Surrogate-model predictions

We ran estimated HSE06 on Mo migration by the interstitial mechanism in InP [F-43m] (zinc-blende, charge +2) and found that its migration barrier is 1.31 eV.